{"compound": "rhodium(111)/Re-terminated rhenium diboride (0001) (rhenium diboride structure) interface", "method": "ML-r2SCAN+rVV10", "remark": "this method failed a lab check", "effective work of adhesion min(W_sep, 2γ_metal) [J m⁻²]": 5.6}